A machine-learned model estimated all of the following values to approximate the stated functional; they are not calculations or measurements. Some random noise has been added.

Within surrogate r2SCAN, the impurity-modified work of separation for an overlayer of Pt(001) on TiO2(100) (rutile structure) with O at an areal density of 12.3 nm^-2 at the buried interface (remark: not checked against measurements) comes to 0.0 J/m².
Question: For N on the Si sublattice placed at the Tl (hcp)-on-Si(001) interface (remark: an idealized interface), what is the solute segregation energy (energy with the dopant at its preferred interface site less that with it in the semiconductor) in surrogate r2SCAN? Answer: -1.8 eV.
For Pd(001) on TiN(001) (rock salt structure) with a sheet density of 1.1e15 Ti atoms per cm² between them (remark: this method has passed no lab check, and failed one on pairs that react), the relaxed work of separation expected from surrogate r2SCAN+rVV10 is 4.2 J/m2.
The surrogate r2SCAN number for the relaxed interfacial work of separation of the Ti(0001)/ScN(001) (rock salt structure) boundary decorated with 6.0 F atoms per square nanometre (remark: not checked against measurements) is 1.46 J/m2.
Here the work of separation after relaxation for Fe(110) on MnP-type NiGe(011) with B at a coverage of 0.37 ML where the two meet (remark: this method has passed no lab check, and failed one on pairs that react) is given by surrogate r2SCAN+rVV10 as about 3.2 J/m2.
The short answer is that the surrogate r2SCAN interfacial work of separation for Sb(0001)/La2O3(0001) (A-type sesquioxide structure) with 12.5 atoms of F per square nanometre between film and substrate (remark: not checked against measurements) is 0.6 J/m2.
Estimated stepwise interstitial binding energy for the Ti_i defect bound to the S3V cluster in germanium (remark: all defects neutral) (surrogate HSE06): about 2.2 eV.
The surrogate HSE06 prediction for the neutral-pair binding energy (positive when the pair is more stable than its separate neutral parts) of P substituting for Te and the H_Te substitutional defect in adjacent positions in the zinc-blende CdTe lattice is about 0.6 eV.
The surrogate HSE06 value of the binding energy (drop in energy from two distant neutral defects to one neutral pair) for Co at an interstitial site and the Hf_Mo substitutional defect side by side in bulk 2H-MoS2 is 0.8 eV.
Within the surrogate HSE06 approximation, the neutral complex binding energy for Ni occupying one Hf site as a nearest neighbour of Au at an interstitial site in HfSiO4 (I41/amd) takes the value 3.9 eV.
For the complex formed when Na at an interstitial site joins a vacancy whose nearest neighbours include two Zn in Si, we find the surrogate HSE06 sequential binding energy (energy with which the preformed neutral cluster holds one further neutral interstitial) to be 2.88 eV.
Note on a single Ru interstitial next to the O_i defect in θ-Al2O3: neutral-pair binding energy with surrogate HSE06 is about 3.6 eV.
For the bulk-to-interface transfer energy (dopant energy at the best interface site minus that in the semiconductor) for interstitial Fe sitting between the amorphous Zr0.7La0.3O1.85 film and the Si(001) surface (remark: an idealized interface; a learned potential made the glass), the surrogate r2SCAN value is -0.1 eV.
Turning to interstitial Mn in the interfacial region of V/SiGe(110) (remark: an idealized interface), the surrogate r2SCAN best-site segregation energy amounts to -2.5 eV.
